Estimated by a model fitted to DFT

{"compound": "monoclinic HfO2", "space_group": "P21/c", "system": "Zr on Hf's site next to interstitial vanadium (V, which isn't a vacancy)", "method": "surrogate hybrid DFT (HSE06)", "remark": "shallow levels aren't counted", "(+2/+1) level relative to the valence band maximum [eV]": 3.25}
{"compound": "α-Al2O3", "space_group": "R-3c", "system": "Ga on O's site next to La on Al's site", "method": "ML-predicted hybrid DFT (HSE06)", "remark": "shallow levels aren't counted", "(+1/0) level relative to the valence band maximum [eV]": 3.93}
{"compound": "c-silicon", "system": "K–S complex (K_i–S_Si)", "method": "surrogate hybrid DFT (HSE06)", "remark": "shallow levels aren't counted", "(+2/+1) level relative to the valence band maximum [eV]": 0.13}